Estimated by a model fitted to DFT

With ML-r2SCAN+rVV10, we obtain for Au(111) on TiAl-ended Ti3AlN(111) (antiperovskite structure) (remark: this method has passed no lab check, and failed one on pairs that react) an interfacial cleavage energy of 3.32 J/m². With ML-r2SCAN+rVV10, we obtain for the rhombohedral NaScO2(10-14)/hexagonal BN(0001) interface a work of separation (WoS) of 0.34 J/m². With ML-r2SCAN+rVV10, we obtain for the orthorhombic Cu2GeTe3(010)/orthorhombic Ba2In2O5(100) interface (remark: this method failed a lab check: work of separation) a work of separation (WoS) of 1.75 J/m². Calculations on the hexagonal NbB2(10-11)/orthorhombic FeAl3Si2(110) interface with ML-r2SCAN+rVV10 yield a work of separation (WoS) of 2.53 J/m². With ML-r2SCAN+rVV10, we obtain for the tetragonal Ba2CaWO6(110)/cubic PtAs2(100) interface a work of separation (WoS) of 1.27 J/m². Calculations on Cu3Au(111) on a polar orthorhombic hafnia-structured ZrO2(100) substrate with ML-r2SCAN+rVV10 (remark: this method failed a lab check: a work of adhesion's change between two substrates) yield an interfacial cleavage energy of 0.81 J/m². Calculations on the tetragonal Pt2Si(100)/orthorhombic La2TiO5(100) interface with ML-r2SCAN+rVV10 (remark: this method failed a lab check: work of separation) yield a work of separation (WoS) of 1.71 J/m². With ML-r2SCAN+rVV10, we obtain for the cubic Au(110)/hexagonal TiB2(10-11) interface a work of separation (WoS) of 2.88 J/m². Calculations on Im-3m Nb(110) on Cmcm Zr3AlN(021) with ML-r2SCAN+rVV10 yield a work of separation (WoS) of 4.03 J/m². With ML-r2SCAN+rVV10, we obtain for P4/mmm FeNi(101) on P41212 TeO2(101) (remark: this method failed a lab check: work of separation) a work of separation (WoS) of 1.87 J/m². With ML-r2SCAN+rVV10, we obtain for the tetragonal KN3(112)/tetragonal Si3Ge(210) [diamond structure (310)] interface a work of separation (WoS) of 1.02 J/m². With ML-r2SCAN+rVV10, we obtain for the hexagonal ZrTe(10-11)/orthorhombic Ca2Si(011) interface (remark: this method failed a lab check: work of separation) a work of separation (WoS) of 1.43 J/m². Calculations on the cubic Cu3VSe4(100)/orthorhombic Ca3Ti2O7(100) interface with ML-r2SCAN+rVV10 yield a work of separation (WoS) of 0.99 J/m². With ML-r2SCAN+rVV10, we obtain for the SiO2(100) (I-42d)/rhombohedral AlF3(01-12) interface a work of separation (WoS) of 2.16 J/m². With ML-r2SCAN+rVV10, we obtain for Pt(111) on a bixbyite-structured In2O3(110) substrate (remark: this method failed a lab check: a work of adhesion's change between two substrates) an interfacial cleavage energy of 1.62 J/m². Calculations on the orthorhombic ZrSi(111)/GaSe(0001) (P63/mmc) interface with ML-r2SCAN+rVV10 (remark: this method failed a lab check: work of separation) yield a work of separation (WoS) of 0.48 J/m².